compound; method; remark; Young modulus [GPa]
a-Fe-Ge-P-Zr (10 at.% Ge, 5 at.% P and 5 at.% Zr, balance Fe); ML-r²SCAN; "a learned potential made the glass; the modulus is about 15% above a fully relaxed glass's"; 134
non-crystalline As3SbSe6; ML-r2SCAN+rVV10; a learned potential made the glass; 15.7
non-crystalline ZrLuON (26.1 at.% Zr, 14.7 at.% Lu, 29.6 at.% O and 29.6 at.% N); ML-r2SCAN+rVV10; a learned potential made the glass; 135
non-crystalline Te-Sb-P (18 at.% Sb and 12 at.% P, balance Te); ML-r2SCAN+rVV10; a learned potential made the glass; 20.9